Crystal; Functional; Remark; Formation energy [eV/atom]
melt-quenched amorphous Ga16Ge42Te19Se23; ML-r²SCAN+rVV10; a learned potential made the glass; -0.12